Machine-learning estimates, not calculations

Crystal & Method & Remark & W_sep [J m-2] \\
\hline
WTe2(001) (Pmn21) deposited on ThSe(100) (Fm-3m) & estimated r2SCAN+rVV10 & - & 0.7 \\
Rh(110) (Fm-3m) deposited on Ca2GeO4(010) (Pnma) & estimated r2SCAN+rVV10 & this method failed a lab check: work of separation & 1.3 \\
V3B4(110) (Immm) deposited on CsBr(100) (Pm-3m) & estimated r2SCAN+rVV10 & this method failed a lab check: work of separation & 0.5 \\
ZrSi2(001) (Cmcm) deposited on BaSnO3(100) (Pm-3m) & estimated r2SCAN+rVV10 & this method failed a lab check: work of separation & 1.9 \\
P3221 CaIr2P2(10-10) on P2/c MgWO4(010) & estimated r2SCAN+rVV10 & - & 0.9 \\
RbCl(100) (Fm-3m) deposited on K2PtCl6(100) (Fm-3m) & estimated r2SCAN+rVV10 & - & 0.2 \\
I4/m Zr5Te4(100) on Pnma Cr3C(011) & estimated r2SCAN+rVV10 & - & 2.1 \\
HfSi(001) (Pnma) deposited on LiGa(111) (Fd-3m) & estimated r2SCAN+rVV10 & - & 1.7 \\
Fm-3m TiN(100) on Fd-3m CoCr2O4(100) & estimated r2SCAN+rVV10 & this method failed a lab check: work of separation & 2.9 \\
Co(100) (Fm-3m) deposited on DyCl3(021) (Cmcm) & estimated r2SCAN+rVV10 & this method failed a lab check: work of separation & 0.8 \\
Ta3AlC2(0001) (P63/mmc) deposited on VRh3(100) (Pm-3m) & estimated r2SCAN+rVV10 & - & 6 \\
Pm-3m TiRu(111) on P63mc Ru7B3(0001) & estimated r2SCAN+rVV10 & - & 5.1 \\
Na3P(0001) (P63/mmc) deposited on Ba5Ta4O15(0001) (P-3m1) & estimated r2SCAN+rVV10 & - & 1 \\
Pd2B(101) (Pnnm) deposited on NbIr(100) (P4/mmm) & estimated r2SCAN+rVV10 & - & 4.2 \\
TiAl(101)/B-ended MoB2(0001) (rhombohedral MoB2 structure) stack & estimated r2SCAN+rVV10 & this method has passed no lab check, and failed one on pairs that react & 4.6 \\
CoSi2(111) (Fm-3m) deposited on MoS2(0001) (P63/mmc) & estimated r2SCAN+rVV10 & this method failed a lab check: work of separation & 0.4 \\
Co2MnAl(100) (Fm-3m) deposited on Li2O(111) (Fm-3m) & estimated r2SCAN+rVV10 & this method failed a lab check: work of separation & 1 \\
Si3N4(10-10) (P63/m) deposited on LaTaO4(001) (P21/c) & estimated r2SCAN+rVV10 & - & 2.7 \\
ThP(100) (Fm-3m) deposited on BeTe(100) (F-43m) & estimated r2SCAN+rVV10 & this method failed a lab check: work of separation & 1.5 \\
UO3(110) (Pm-3m) deposited on InAs(110) (F-43m) & estimated r2SCAN+rVV10 & - & 0.9 \\
Rh(111) (Fm-3m) deposited on SrMnO3(111) (Pm-3m) & estimated r2SCAN+rVV10 & this method failed a lab check: work of separation & 2.3 \\
Ti3Al(10-10) (P63/mmc) deposited on TaSb2(10-1) (C2/m) & estimated r2SCAN+rVV10 & - & 2.9 \\
Ag3Sn(100) (Pmmn) deposited on SrMg2N2(0001) (P-3m1) & estimated r2SCAN+rVV10 & this method failed a lab check: work of separation & 1 \\
Hf3AlN(010) (Cmcm) deposited on LaCrO3(001) (Pnma) & estimated r2SCAN+rVV10 & this method failed a lab check: work of separation & 3.3 \\
TbZn(100) (Pm-3m) deposited on MoC(10-10) (P-6m2) & estimated r2SCAN+rVV10 & - & 4.2 \\
NbBO4(100) (I41/amd) deposited on K3Sb(10-10) (P63/mmc) & estimated r2SCAN+rVV10 & - & 0.7 \\
Cmcm HfSi2(010) on F-43m InP(100) & estimated r2SCAN+rVV10 & this method failed a lab check: work of separation & 2.4 \\
MoS2(0001) (P63/mmc) deposited on CdS(0001)A (P63mc) & estimated r2SCAN+rVV10 & - & 0.3 \\
Al(111)/B-ended MgB2(0001) (aluminium diboride structure) stack & estimated r2SCAN+rVV10 & this method has passed no lab check, and failed one on pairs that react & 3.7 \\
TaP(001) (I41md) deposited on In2S3(001) (I41/amd) & estimated r2SCAN+rVV10 & this method failed a lab check: work of separation & 2.8 \\
Ag(111) (Fm-3m) deposited on YSi2(001) (I41/amd) & estimated r2SCAN+rVV10 & - & 1.9 \\
P4/mmm TaRu(101) on P6/mmm TaB2(10-11) & estimated r2SCAN+rVV10 & - & 3.9 \\